Surrogate-model predictions

With ML-r²SCAN+rVV10, we obtain for P63/mmc Tm(10-11) on C2/m TaTe2(20-1) an ideal work of separation of 2.22 J/m².